Estimates, from a fitted model

# ML-estimated v_T [km/s]
La₃Al₅O₁₂, 3.97
Zr₁.₁₂Ir₀.₉₈Sb₀.₈₉₁Ge₀.₀₀₉, 2.52
Zn₀.₉₃Cd₀.₀₇S, 2.75
Mg₂Ge₀.₃₆₇₅Si₀.₁₂₂₅Sn₀.₅Bi₀.₀₁, 3.35
Cu₂Ga₀.₀₇Si₀.₉₃Se₃, 2.17
FeTi₂C, 4.00
Co0.9Au0.1, 2.75
VFeMo, 3.29
C₀.₀₈Ga₀.₉₂, 2.35
Be₃Bi₂, 1.96
Tm₁.₈Y₀.₂O₃, 3.00
Ti₂FeCoSb₂, 2.90
Pm-3n Mg2SiIn, 3.16
Pr₀.₇Nd₀.₃B₆.₀₉, 4.99
YGa2Ni2, 2.28
DyAuSb2, 1.68